{"compound": "monoclinic Ti₄Cu₂In₅", "space_group": "P2/m", "method": "ML-r²SCAN", "ħω_p [eV]": 1.95}
{"compound": "rhombohedral Sc₄Ru₃Al", "space_group": "R-3m", "method": "ML-r²SCAN", "estimated electronic band gap [eV]": 0.00}
{"compound": "monoclinic K₂WCl₂F₄", "space_group": "C2/m", "method": "ML-r2SCAN+U", "effective mass of a hole (m*_h) [m₀]": 15.9}
{"compound": "amorphous Fe-Zr-W (17 at.% Zr and 11 at.% W, balance Fe)", "method": "ML-r²SCAN", "remark": "a learned potential made the glass", "mass density [g/cm³]": 8.93}
{"compound": "AcSeS", "space_group": "Pnma", "method": "ML-r²SCAN", "high-frequency dielectric constant": 8.1}
{"compound": "amorphous Mo-N-W (37 at.% N and 17 at.% W, balance Mo)", "method": "ML-r²SCAN", "remark": "a learned potential made the glass", "mass density [g/cm³]": 10.68}
{"compound": "amorphous S-Si (23 at.% Si, balance S)", "method": "an ML model of a learned potential", "mass density [g/cm³]": 1.79}
{"compound": "K(110) on CeO2(110) (fluorite structure)", "method": "ML-r2SCAN+rVV10", "remark": "this method failed a lab check", "interfacial cleavage energy [J/m^2]": 1.18}
{"compound": "InAs₁₋ₓPₓ (x = 0.0625)/InₓAl₁₋ₓSb (x = 0.1875) heterostructure, (001) orientation, at the in-plane lattice constant of InAs", "method": "ML-HSE06 with spin–orbit coupling", "remark": "this method failed a lab check", "E_v(InAs₀.₉₃₇₅P₀.₀₆₂₅) - E_v(In₀.₁₈₇₅Al₀.₈₁₂₅Sb) [eV]": -0.40}
{"compound": "bilayer AsS2", "method": "ML-r2SCAN+rVV10", "remark": "this method failed a lab check", "reversible work of separation per unit interface area [J/m^2]": 0.286}
{"compound": "Rb2PaTiSe6", "space_group": "Fm-3m", "method": "ML-r2SCAN+rVV10", "enthalpy of formation [eV atom⁻¹]": -1.40}
{"compound": "amorphous S-Si-Te (28 at.% Si and 19 at.% Te, balance S)", "method": "ML-r2SCAN+D3", "remark": "a learned potential made the glass", "formation energy per atom [eV atom⁻¹]": -0.45}
{"compound": "Ho2C2Se", "space_group": "C2/c", "system": "(101) surface", "method": "ML-RPBE", "E_ads(C) from RPBE [eV]": 3.17}
{"compound": "Ca7MgZn2", "space_group": "I4/mmm", "system": "neutral Ca vacancy, Ca-rich", "method": "ML-r²SCAN", "E_f [eV]": 0.92}
{"compound": "orthorhombic Hg₂SeS(110) slab", "space_group": "Pna2₁", "method": "ML-r2SCAN+rVV10", "specific surface energy [J/m^2]": 0.26}
{"compound": "La6V15B15W2", "space_group": "P2/c", "system": "(100) surface", "method": "ML-r²SCAN", "specific surface energy [J/m^2]": 1.31}
{"compound": "amorphous Te-Sb-Ge-S (20 at.% Sb, 13 at.% Ge and 6 at.% S, balance Te)", "method": "an ML model of a learned potential", "mass density [g/cm³]": 5.56}
{"compound": "monoclinic Mo₂PdTe₄", "space_group": "C2/m", "method": "ML-HSE06+D3", "enthalpy of formation [eV atom⁻¹]": -0.23}
{"compound": "Ta(110)/SnO₂(110) interface", "method": "ML-r2SCAN+rVV10 with HSE06 band edges", "n-SBH [eV]": -0.49}
{"compound": "tetragonal SrTiN₂(001) covered by rhombohedral ZnSnO₃(11-20), coincidence cell 2", "method": "ML-r2SCAN+rVV10 with HSE06 band edges", "E_v(ZnSnO₃) - E_v(SrTiN₂) [eV]": -2.71}
{"compound": "KCa2Au4", "space_group": "I4/mmm", "system": "(001) surface", "method": "ML-r²SCAN", "workfunction [eV]": 1.47}
{"compound": "triclinic AgNbSe₃", "space_group": "P-1", "method": "ML-HSE06", "estimated electronic band gap [eV]": 0.10}
{"compound": "amorphous Cu-Ni-W (42 at.% Ni and 9 at.% W, balance Cu)", "method": "ML-r²SCAN", "remark": "a learned potential made the glass", "formation energy per atom [eV atom⁻¹]": 0.15}
{"compound": "KₓAg₁₋ₓTaO₃ (x = 0.5)/KNbO₃ heterostructure, (001) orientation, at the in-plane lattice constant of LSAT", "method": "an ML model of a dielectric-dependent hybrid with spin–orbit coupling", "remark": "this method failed a lab check", "E_c(KNbO₃) - E_c(K₀.₅Ag₀.₅TaO₃) [eV]": -0.82}